# Surrogate-model predictions for known or invented materials (not first-principles results)

At the ML-DFT-r2SCAN level, KHTeO3 (P2_1/c) shows a ν of 0.250.

According to ML-DFT-r2SCAN, Pd3Zn8 (C2/m) has an electronic density of states at the Fermi level N(EF) of 0.238 per eV per atom.